Machine-learning estimates for materials that may not exist (not first-principles results).

| crystal | theory | remark | ε_s |
|---|---|---|---|
| amorphous Si0.52Al0.35Hf0.07B0.06OxNy (N/(N+O) = 0.46) | ML-DFT (r2SCAN) | a learned potential made the glass | 8.4 |
| amorphous Zn47Co25Ni21Ge7 oxide | ML-DFT (r2SCAN) | a learned potential made the glass | 12.6 |
| amorphous Si0.33Hf0.25Al0.24B0.18OxNy (N/(N+O) = 0.28) | ML-DFT (r2SCAN) | a learned potential made the glass | 9.4 |
| amorphous Hf0.59La0.32Sr0.09OxNy (N/(N+O) = 0.33) | ML-DFT (r2SCAN) | a learned potential made the glass | 22.3 |
| amorphous Hf0.92Ca0.08O1.92 | ML-DFT (r2SCAN) | a learned potential made the glass | 18.6 |
| amorphous Ge29Se49Te22 | ML-DFT (r2SCAN) | a learned potential made the glass | 11.5 |
| amorphous Ta0.52Ti0.37Bi0.11O2.205 | ML-DFT (r2SCAN) | a learned potential made the glass | 23.8 |
| amorphous Y0.51B0.28Mg0.12Ti0.09O1.485 | ML-DFT (r2SCAN) | a learned potential made the glass | 14.5 |
| amorphous Si0.67Y0.19Al0.14O1.835 | ML-DFT (r2SCAN) | a learned potential made the glass | 6.53 |
| amorphous Si0.73In0.27O1.865 | ML-DFT (r2SCAN) | a learned potential made the glass | 6.20 |
| amorphous Mg0.81Al0.19O1.095 | ML-DFT (r2SCAN) | a learned potential made the glass | 9.6 |
| amorphous Zn0.4Sc0.28Ge0.25Ti0.07O1.46 | ML-DFT (r2SCAN) | a learned potential made the glass | 14.4 |
| amorphous In33Ga30Zn21Sn16 oxide | ML-DFT (r2SCAN) | a learned potential made the glass | 14.2 |
| amorphous Si64P23Ba13 oxide | ML-DFT (r2SCAN) | a learned potential made the glass | 5.37 |
| amorphous Al0.71Si0.18Zn0.11O1.535 | ML-DFT (r2SCAN) | a learned potential made the glass | 8.0 |
| amorphous Hf0.61Sc0.39O1.805 | ML-DFT (r2SCAN) | a learned potential made the glass | 19.9 |
| amorphous Fe90Y10 oxide | ML-DFT (r2SCAN) | a learned potential made the glass | 16.0 |
| amorphous La0.61Bi0.22Hf0.17O1.585 | ML-DFT (r2SCAN) | a learned potential made the glass | 24.4 |
| amorphous Si0.57B0.31Zr0.12O1.845 | ML-DFT (r2SCAN) | a learned potential made the glass | 4.73 |
| amorphous Y0.68Al0.18Si0.07Hf0.07O1.57 | ML-DFT (r2SCAN) | a learned potential made the glass | 16.0 |
| amorphous Ge30S52Se18 | ML-DFT (r2SCAN) | a learned potential made the glass | 6.09 |
| amorphous B52Si37Hf11 oxide | ML-DFT (r2SCAN) | a learned potential made the glass | 4.56 |
| amorphous Zr0.86Al0.14O1.93 | ML-DFT (r2SCAN) | a learned potential made the glass | 22.0 |
| amorphous Al0.61La0.21Si0.18O1.59 | ML-DFT (r2SCAN) | a learned potential made the glass | 10.9 |